Estimates for ideal, clean interfaces

We ran ML-estimated r2SCAN+rVV10 on B20 PdGa(110) grown on rock-salt MgO(100) (remark: this method failed a lab check: work of separation) and found that its ideal work of separation is 0.64 J m⁻².
We ran ML-estimated r2SCAN+rVV10 on rock-salt KI(100) grown on hexagonal CdS(11$\bar{2}$0) and found that its ideal work of separation is 0.43 J m⁻².
When Nb6C5 (110) on Ag2BaSnSe4 (010) is calculated with ML-estimated r2SCAN+rVV10 (remark: this method failed a lab check: work of separation), the ideal work of separation is 2.12 J m⁻².
We ran ML-estimated r2SCAN+rVV10 on an Ir(111)/molybdenum disilicide-structured WSi$_2$(101) stack (remark: this method has passed no lab check, and failed one on pairs that react) and found that its ideal work of separation is 4.45 J m⁻².
We ran ML-estimated r2SCAN+rVV10 on Pnma IrGe(101) on I4/mmm Sr4P2O(110) (remark: this method failed a lab check: work of separation) and found that its ideal work of separation is 1.23 J m⁻².
We ran ML-estimated r2SCAN+rVV10 on a TiAl(101)/CuAl2-structured Ta$_2$B(101) stack (remark: this method has passed no lab check, and failed one on pairs that react) and found that its ideal work of separation is 3.94 J m⁻².
When hexagonal Ta$_2$GaC(0001) grown on cubic YMg(110) is calculated with ML-estimated r2SCAN+rVV10, the ideal work of separation is 3.36 J m⁻².
When P-6m2 WC(11-20) on P42/mnm IrO2(100) is calculated with ML-estimated r2SCAN+rVV10, the ideal work of separation is 3.87 J m⁻².
When cubic LaAlO$_3$(110) grown on rhombohedral NaYS$_2$(10$\bar{1}$4) is calculated with ML-estimated r2SCAN+rVV10, the ideal work of separation is 1.15 J m⁻².
We ran ML-estimated r2SCAN+rVV10 on AlB2-type ThNi$_2$(0001) grown on orthorhombic Rb$_2$PtS$_2$(011) (remark: this method failed a lab check: work of separation) and found that its ideal work of separation is 1.2 J m⁻².
When cubic TbHg(100) grown on rhombohedral Fe$_2$O$_3$(01$\bar{1}$2) is calculated with ML-estimated r2SCAN+rVV10 (remark: this method failed a lab check: work of separation), the ideal work of separation is 3.47 J m⁻².
When orthorhombic CrB(010) grown on tetragonal Y$_2$Ge$_2$O$_7$(001) is calculated with ML-estimated r2SCAN+rVV10 (remark: this method failed a lab check: work of separation), the ideal work of separation is 1.73 J m⁻².
We ran ML-estimated r2SCAN+rVV10 on rhombohedral NiS(11$\bar{2}$0) grown on cubic ZnS(110) (remark: this method failed a lab check: work of separation) and found that its ideal work of separation is 1.07 J m⁻².
When hexagonal Ru$_7$B$_3$(10$\bar{1}$0) grown on cubic ThN(100) is calculated with ML-estimated r2SCAN+rVV10, the ideal work of separation is 3.83 J m⁻².
We ran ML-estimated r2SCAN+rVV10 on cubic TiRu(110) grown on tetragonal TiAl(110) and found that its ideal work of separation is 3.99 J m⁻².
We ran ML-estimated r2SCAN+rVV10 on A15 Nb$_3$Te(111) grown on trigonal Er$_2$O$_2$Se(0001) (remark: this method failed a lab check: work of separation) and found that its ideal work of separation is 2.03 J m⁻².